ML-r2SCAN+rVV10 gives TiOCl in bilayer form (remark: this method failed a lab check) a W_sep of 0.223 J/m2.